ML-r²SCAN gives the ordered CrGa0.5Al0.5(10-10) surface (P6_3/mmc, #194) an adsorption energy of H by r2SCAN of -0.3 eV.

an ML model of the study of adsorption in HSE06 (starting from r²SCAN's structures) predicts that the C9H5NO3(001) surface (P4, #75) has an adsorption energy of OH by HSE06 of 1.6 eV.

ML-RPBE gives the La2GeTe(10-14) surface (R-3m, #166) an adsorption energy of H by RPBE of -0.1 eV.

ML-r²SCAN predicts that a (112)-oriented surface of lanthanum copper germanide La3Cu4Ge4 (Immm, #71) has an adsorption energy of S by r2SCAN of -2.2 eV.

ML-r²SCAN predicts that the (101) surface of Pt31ZrS32 (Imm2) has an adsorption energy of O by r2SCAN of 0.9 eV.

an ML model of the study of adsorption in HSE06+D4 (starting from r²SCAN's structures) gives a (112)-oriented surface of sodium lithium vanadium oxide Na2LiVO4 (I-4, #82) an adsorption energy of H2O by HSE06+D4 of -1.2 eV.

an ML model of the study of adsorption in HSE06+D4 (starting from r²SCAN's structures) gives the (100) surface of NiRh5Ir6 (Immm) an adsorption energy of H by HSE06+D4 of -0.9 eV.

ML-RPBE gives the (100) surface of OsSiTe (P21/c) an adsorption energy of H by RPBE of -0.3 eV.